Task: estimate the ML-DFT-r2SCAN result for TaSi2 on top of GaN(000-1).
Answer: γ_int 1.8 J m-2

Q: What does ML-r2SCAN with HSE06's shift give for amorphous La65B20Ti15 oxide (remark: a learned potential made the glass; this method failed a lab check)?
A: The estimated Tauc gap is 4.7 eV.

Q: What does ML-r2SCAN on a learned potential's paths give for O migration by the interstitial mechanism in Nb6O (P-31c) (path: the easiest)?
A: The diffusion energy barrier is 1.7 eV.

Task: estimate the ML-DFT-r2SCAN result for orthorhombic SmErO3 (Pnma, No. 62).
Answer: me* 1.4 m_e

Task: estimate the ML-DFT-r2SCAN result for Zn7Mo16TcO56 (P1) (remark: without LO-TO splitting).
Answer: highest phonon wavenumber at q = 0 (without LO–TO splitting) 1014 cm^-1

Task: estimate the ML-r2SCAN+rVV10 result for Ta(110) deposited on β-gallia-type Ga2O3(100) (remark: this method failed a lab check).
Answer: reversible work per unit area to separate the interface into two free surfaces 2.0 J m-2

Q: What does ML-DFT-HSE06 give for triclinic Ge4V4Tc2O25 (P-1, No. 2)?
A: The estimated bandgap energy is 3.3 eV.

Task: estimate the ML-DFT-r2SCAN result for the (001) surface of monoclinic Nb5Zn (C2/m, No. 12).
Answer: E_surf 1.8 J m-2